ML-r2SCAN+U predicts that CrThO₅ (Pcca) (at 300 K) has a median phonon scattering time for heat-carrying modes of 4.2 ps.